# Approximate values from a learned model for materials that may not exist (not simulated directly)

formula & symmetry & system & method & ionization energy [eV] \\
\hline
(01-12)-oriented trigonal Ni$_2$Cr$_2$C$_2$O$_9$ surface & P-3c1 & - & ML-r2SCAN & 5.82 \\
(001)-oriented orthorhombic Mg$_2$Nb$_2$O$_7$ surface & Cmc2$_1$ & - & ML-r2SCAN & 7.40 \\
(110)-oriented cubic Sr$_4$SnAs$_4$ surface & P-43n & - & ML-r2SCAN+rVV10 & 3.23 \\
(101)-oriented monoclinic N$_6$Br$_6$ surface & P2$_1$/c & - & ML-r2SCAN+rVV10 & 6.97 \\
(131)-oriented orthorhombic NaSrMgSiO$_4$F surface & Fmmm & - & ML-r2SCAN & 5.68 \\
K2SeO4 & I4/mmm & (001) surface & ML-r2SCAN & 4.89 \\
(120)-oriented tetragonal Cd$_5$TeSe$_4$ surface & I-4 & - & ML-r2SCAN & 5.83 \\
(0001)-oriented rhombohedral Li$_3$Mg$_5$GeSb$_3$ surface & R3m & - & ML-r2SCAN & 3.49 \\
(101)-oriented monoclinic BTe surface & C2/m & - & ML-r2SCAN+rVV10 & 5.06 \\
(100)-oriented cubic NaSbTe$_2$ surface & Fd-3m & - & ML-r2SCAN+rVV10 & 4.76 \\
(111)-oriented tetragonal Ag$_2$CdSiS$_4$ surface & I-42m & - & ML-r2SCAN & 5.72 \\
(11-23)-oriented rhombohedral Ba$_3$Si$_2$S$_6$ surface & R-3c & - & ML-r2SCAN & 4.72 \\
(110)-oriented orthorhombic CsFe$_4$Te$_4$ surface & Pmmm & - & ML-r2SCAN & 3.76 \\
Ra3ScSbO7 & Cmcm & (010) surface & ML-r2SCAN+U & 3.54 \\
Cs5YTi4CdS21 & Cc & (33-1) surface & ML-r2SCAN & 4.49 \\
(011)-oriented triclinic BaSiAs$_2$S$_6$ surface & P-1 & - & ML-r2SCAN & 5.91 \\